Formula	Symmetry	Theory	Electronic permittivity by r2SCAN
CaSn3Te4	Pm	ML-r²SCAN	21.8